Compound; Space group; Functional; Interband contribution to ε2 at 0.75 eV
Ca2Sc3Sb2As4Ir4; P63/mmc; ML-r2SCAN; 23.1